These calculated values have been blurred a little, so none is exact

Cl on Te's site next to interstitial H in cubic ZnTe was studied in approximate HSE06, where its +2/0 level, VBM-referenced equals 0.16 eV. Hf on La's site next to Si on La's site in hexagonal La2O3 (P-3m1) was studied in approximate HSE06 (remark: the host may rearrange around Hf_La–Si_La(0); Hf_La–Si_La(-2) has rearranged away from the named sites; the host may rearrange around Hf_La–Si_La(-2)), where its (0/-2) level measured from the valence band maximum equals 4.69 eV. Sr on the Zr sublattice adjacent to substitutional Ti on the Zr site in monoclinic ZrO2 was studied in approximate HSE06 (remark: the host may rearrange around Sr_Zr–Ti_Zr(0)), where its thermodynamic charge transition level (0/-2) from the valence band equals 1.87 eV. A vacant O site beside an O vacancy in bixbyite Sc2O3 was studied in approximate HSE06, where its E(0/-1) − E_VBM equals 4.92 eV.